Pmmn RuB2(110) on Cmc21 Y3GaO6(110) was studied in ML-r²SCAN+rVV10 with HSE06 band edges (remark: this method failed a lab check), where its φBn equals 2.01 eV. Within an ML model of a learned potential, glassy Ga13As30Se27S30 is found to have a mass density (ρ) of 3.83 g/cc. The (10-10) facet of ThH2P2O6 (space group P-3m1) was studied in ML-DFT (r2SCAN), where its surface energy equals 0.34 J/m2. A neutral vacant oxygen site in Al8Mg2BAs7O33 (space group R3) (at the O-rich extreme) was studied in ML-r²SCAN+rVV10, where its formation enthalpy equals 2.50 eV. Within ML-DFT (r2SCAN), Pt in hcp Co at 600 K is found to have a ΔG_seg (bulk → GB) of -0.24 eV. A dilute Sn solute in As (space group R-3m) was studied in ML-r²SCAN+rVV10, where its solution enthalpy referenced to the pure solute element equals 0.26 eV. tetragonal ZnF2(100) with an orthorhombic SrRuO3(100) overlayer was studied in ML-r²SCAN+rVV10 (remark: this method failed a lab check), where its W_sep equals 1.92 J/m2. Barium vacancy (Va_Ba) diffusion in BaSiO3 (space group C2/c) (ion charge: 2, path: the easiest) was studied in ML-HSE06 on a learned potential's paths, where its activation energy for migration equals 1.25 eV. Within ML-DFT (r2SCAN), GaPdSn (space group Pnma) is found to have a r2SCAN plasma frequency of 5.79 eV. Within ML-DFT (r2SCAN), the (100) facet of Li3SbO4 (space group I-43m) is found to have an ionization potential of 6.19 eV. Within ML-r²SCAN+rVV10, ScCdAgBr6 (space group P-31c) is found to have a predicted band gap of 2.50 eV. Within ML-DD-r²SCANH with spin-orbit coupling, HgCsSbAsP2S9 (space group P-1) is found to have a predicted band gap of 2.98 eV.